# A fitted model's guesses for known or invented materials (not first-principles results)

Calculations on PbCu2GeSe4 [P3121] with ML-r²SCANh (remark: without LO-TO splitting) yield a highest Γ-point phonon frequency of 260 cm^-1.
Calculations on MnO(PO4) [Pnma] with ML-DFT (r2SCAN) (remark: without LO-TO splitting) yield a highest Γ-point phonon frequency of 1171 cm^-1.
Calculations on Bi2NiPdO6 [P21/c] with ML-r²SCAN+U (remark: without LO-TO splitting) yield a highest Γ-point phonon frequency of 575 cm^-1.
With ML-DFT (r2SCAN), we obtain for Tm2TiO5 [Cmcm] (remark: without LO-TO splitting) a highest Γ-point phonon frequency of 761 cm^-1.
With ML-r²SCAN+rVV10, we obtain for ZrZnCr2Si4Se7 [R-3] (remark: without LO-TO splitting) a highest Γ-point phonon frequency of 473 cm^-1.
With ML-DFT (r2SCAN), we obtain for YMo2N5 [Cmcm] (remark: without LO-TO splitting) a highest Γ-point phonon frequency of 974 cm^-1.
With ML-DFT (r2SCAN), we obtain for Sc2U3TiSb8Pd4Pt3 [P-1] (remark: without LO-TO splitting) a highest Γ-point phonon frequency of 227 cm^-1.
With ML-r²SCAN+rVV10, we obtain for RbLiThCl6 [P-31c] (remark: without LO-TO splitting) a highest Γ-point phonon frequency of 334 cm^-1.
With ML-DFT (r2SCAN), we obtain for neodymium nitride [P63mc] (remark: without LO-TO splitting) a highest Γ-point phonon frequency of 419 cm^-1.
With ML-r²SCAN+rVV10, we obtain for Na6In3Ga3Sn2S16 [P-1] (remark: without LO-TO splitting) a highest Γ-point phonon frequency of 390 cm^-1.
Calculations on Sr2Ni3O8 [C2/m] with ML-DFT (r2SCAN) (remark: without LO-TO splitting) yield a highest Γ-point phonon frequency of 665 cm^-1.
With ML-r²SCAN+rVV10, we obtain for RbKSe [Cmcm] (remark: without LO-TO splitting) a highest Γ-point phonon frequency of 139 cm^-1.